indium oxyhydroxide (space group Cmc2₁) by ML-r2SCAN+U+rVV10 → phonon free energy at 200 K 117.4 meV/atom
CdI2-type iridium ditelluride by ML-r2SCAN+rVV10 → phonon free energy at 200 K -9.4 meV/atom